Estimates from a network trained on simulations for real and hypothetical materials:

At the ML-r2SCAN, quasi-harmonic to first order level, Rh7Sn (No. 225) shows a mean linear thermal expansion coefficient at 300 K from r2SCAN of 9.4 ppm/K.
At the ML-DFT (r2SCAN) level, Rb3NbN4 (No. 221) shows an average linear thermal expansivity at T = 300 K of 16.9 ppm/K.